Surrogate-model predictions

Calculations on P42/mnm RuO2(110) on Fm-3m ThN(111) with ML-predicted r²SCAN+rVV10 yield a W_sep of 5.8 J m⁻². Calculations on C2/m Pt3Si(11-1) on R-3 CrBr3(0001) with ML-predicted r²SCAN+rVV10 (remark: this method failed a lab check: work of separation) yield a W_sep of 0.5 J m⁻².